Predictions of a model fitted to DFT for materials that may not exist:

According to ML-DFT-r2SCAN, Al3Cu2Co (space group Cmmm) has a unscreened plasma energy of free electrons of 5.56 eV.